Neural-network predictions for known or invented materials.

Formula; Symmetry; Case; Method; Remark; Result
W3Al/Al2O3 stack, interfacial oxygen 4.5 nm⁻²; -; -; ML-r²SCAN; a learned potential made the glass; unrelaxed work of separation 2.3 J/m²
melt-quenched amorphous Si₀.₅₈Ge₀.₂₆La₀.₁₆O₀.₆₂₅N₀.₈₆₃; -; -; ML-r2SCAN with HSE06's shift; "a learned potential made the glass; this method failed a lab check"; estimated Tauc gap 4.3 eV
ML WSSe (S side down)/Ir(111) interface; -; -; ML-r2SCAN+rVV10; -; unrelaxed work of separation 1.2 J/m²
Tl2SiS3; P-1; Ge incorporated on the Tl sublattice (GeTl), at the defect's most favorable μ limit; ML-r2SCAN+rVV10 with HSE06 band edges; further charges may be stable; formation energy with Fermi level in mid gap 0.8 eV
Ba2SiAg4GeS8; P-1; Ta incorporated on the Si sublattice (TaSi); ML-r2SCAN with HSE06 band edges; further charges may be stable; transition level above valence band (+1/0) 1.3 eV
a-Te-Se-Sb-Si (31 at.% Se, 16 at.% Sb and 13 at.% Si, balance Te); -; -; ML-r2SCAN+rVV10; a learned potential made the glass; formation energy -0.1 eV/atom
NaSnGeP3O12; Pmm2; -; ML-r²SCAN; -; mean electron mass 0.6 m_e
Cs4HgSb2; R-3m; -; ML-r2SCAN+rVV10; -; static permittivity 9